Q: What does ML-DFT (r2SCAN) give for TiZnInAl (F-43m, #216)?
A: The universal elastic anisotropy index is 0.078.

Task: estimate the ML-r²SCAN+rVV10 result for La3BaAsO (P2_1/m, #11).
Answer: universal elastic anisotropy index 1.66

Q: What does ML-DFT (r2SCAN) give for Ca2Zn10Ag3Pd8Se2 (Pnma, #62)?
A: The universal elastic anisotropy index is 0.32.

Task: estimate the ML-r²SCAN+rVV10 result for Ta2NiS6 (C2/m, #12).
Answer: universal elastic anisotropy index 5.7

Q: What does ML-DFT (r2SCAN) give for Ag2MgPt2 (Immm, #71)?
A: The universal elastic anisotropy index is 1.23.

Task: estimate the ML-DFT (r2SCAN) result for TiNbAl6Pd2 (Cmcm).
Answer: universal elastic anisotropy index 0.265

Task: estimate the ML-DFT (r2SCAN) result for Y3TmIn4Ni4 (P-62m, #189).
Answer: universal elastic anisotropy index 0.98

Q: What does ML-DFT (r2SCAN) give for AgGa5 (I4/mcm, #140)?
A: The universal elastic anisotropy index is 0.88.